Machine-learning estimates for possibly hypothetical materials:

thallium lead bromide Tl4PbBr6 (R-3c)
functional: ML-r2SCAN+rVV10
m*_DOS (electrons): 1.5 m_0

TaVMo14 (Cmmm)
functional: ML-r²SCAN
CIE L*: 82

La-Pd-Al compound La2Pd5Al3 (Ibam)
functional: ML-r²SCAN
interband ε_2 at 1.5 eV: 21

mercury platinum oxide Hg2PtO4 (Pbam)
functional: ML-r²SCAN
predicted band gap with SOC: 0.4 eV

Cr-Ni-Pd compound Cr2Ni9Pd (P4/mmm)
functional: ML-r²SCAN
N(E_F) including spin-orbit coupling: 1.1 per eV per atom

CdGeAs2(100) on SnO(001)
functional: ML-r2SCAN+rVV10
interface dipole potential step ΔV: 0.5 eV

sodium gallium telluride Na2Ga2Te3 (C2/m)
functional: ML-r2SCAN+rVV10
predicted minimum direct band gap: 1.5 eV

calcium magnesium thallium bromide CaMgTl2Br6 (P21)
functional: ML-r2SCAN+rVV10
energy separation between the two highest valence bands: 0.01 eV